ML-DFT-r2SCAN gives BaGe on 4H-SiC(000-1) a γ_int of 1.8 J m⁻².
ML-r2SCAN+rVV10 gives amorphous Sb43Si26Te31 (remark: a learned potential made the glass) a density (d) of 5.2 g/cc.
ML-r2SCAN+rVV10 with HSE06 band edges gives Im-3m Ta(100) on Ibam Ba2ZnSb2(010) (remark: this method failed a lab check) a Schottky barrier Φn of 0.1 eV.
ML-r2SCAN+rVV10 gives C12H16N2O5 (space group P-1) an E_form of -0.4 eV per atom.
ML-r2SCAN+rVV10 with HSE06 band edges gives CsAuCl3(001)/BP(100) a VBM of CsAuCl3 relative to BP of 0.5 eV.
ML-DFT-r2SCAN gives Ni4Rh3Ir (space group Pmmm) a shear modulus of 112 GPa.
ML-r2SCAN+rVV10 predicts that BiOBr monolayer in contact with Pd(110) has a work of adhesion W_adh for rigid separation of 0.8 J m⁻².
ML-DFT-r2SCAN predicts that Sr2CaTeO6 (space group R-3) has a conduction-band effective mass of 0.5 m₀.
an ML model of a dielectric-dependent hybrid + spin-orbit coupling predicts that K0.5Ag0.5SbO3/SrHfO3 on Ba0.5Ca0.5HfO3(001) (remark: this method failed a lab check) has a VBM of K0.5Ag0.5SbO3 relative to SrHfO3 of 0.9 eV.
ML-DFT-r2SCAN gives Ba4Mg4In21Sn15Pd3 (space group Cmmm) a bulk modulus K of 47 GPa.
ML-r2SCAN+rVV10 with HSE06 band edges gives MoSSe monolayer (Se side down) in contact with Mo(111) (remark: this method failed a lab check) a Schottky barrier Φn of 0.8 eV.
ML-HSE06 on a learned potential's paths predicts that oxygen vacancy hopping in Mg2HfO4 (space group I41/acd) (ion charge: -2, path: the easiest) has a diffusion energy barrier of 0.9 eV.